* OsRu electrode on a-ZrO<sub>2</sub>, with 7 O/nm² at the interface: ML-r²SCAN (remark: a learned potential made the glass) ideal work of separation with unrelaxed surfaces 2.04 J m⁻²
* crystalline Zr3MoC4 on amorphous Al2O3: ML-r²SCAN (remark: a learned potential made the glass) ideal work of separation with unrelaxed surfaces 1.41 J m⁻²
* crystalline TaZrC2 on amorphous ZrO2 with 4.5 O/nm² between them: ML-r²SCAN (remark: a learned potential made the glass) ideal work of separation with unrelaxed surfaces 3.70 J m⁻²
* RuSn electrode on a-HfSiO<sub>4</sub>: ML-r²SCAN (remark: a learned potential made the glass) ideal work of separation with unrelaxed surfaces 0.16 J m⁻²
* Pt3Tc on amorphous Al2O3: ML-r²SCAN (remark: a learned potential made the glass) ideal work of separation with unrelaxed surfaces 1.51 J m⁻²
* W<sub>3</sub>Al electrode on a-SiO<sub>2</sub>: ML-r²SCAN (remark: a learned potential made the glass) ideal work of separation with unrelaxed surfaces 1.24 J m⁻²
* OsZr electrode on a-HfO<sub>2</sub>, with 7 O/nm² at the interface: ML-r²SCAN (remark: a learned potential made the glass) ideal work of separation with unrelaxed surfaces 3.31 J m⁻²
* largely disordered Ti<sub>3</sub>Tl electrode on a-HfO<sub>2</sub>, with 2 O/nm² at the interface: ML-r²SCAN (remark: a learned potential made the glass) ideal work of separation with unrelaxed surfaces 3.51 J m⁻²
* BaRu on amorphous Al2O3: ML-r²SCAN (remark: a learned potential made the glass) ideal work of separation with unrelaxed surfaces 1.80 J m⁻²
* Sb<sub>3</sub>Hf electrode on a-SiO<sub>2</sub>: ML-r²SCAN (remark: a learned potential made the glass) ideal work of separation with unrelaxed surfaces 0.15 J m⁻²
* Sr<sub>3</sub>Sn electrode on a-Al<sub>2</sub>O<sub>3</sub>: ML-r²SCAN (remark: a learned potential made the glass) ideal work of separation with unrelaxed surfaces 2.36 J m⁻²
* SbRu electrode on a-HfO<sub>2</sub>: ML-r²SCAN (remark: a learned potential made the glass) ideal work of separation with unrelaxed surfaces 0.19 J m⁻²
* crystalline Ir electrode on a-HfSiO<sub>4</sub>: ML-r²SCAN (remark: a learned potential made the glass) ideal work of separation with unrelaxed surfaces 0.74 J m⁻²
* crystalline HfN on amorphous HfO2: ML-r²SCAN (remark: a learned potential made the glass) ideal work of separation with unrelaxed surfaces 2.78 J m⁻²
* CaHf on amorphous SiO2: ML-r²SCAN (remark: a learned potential made the glass) ideal work of separation with unrelaxed surfaces 2.84 J m⁻²
* La<sub>3</sub>Ir electrode on a-HfO<sub>2</sub>, with 7 O/nm² at the interface: ML-r²SCAN (remark: a learned potential made the glass) ideal work of separation with unrelaxed surfaces 3.27 J m⁻²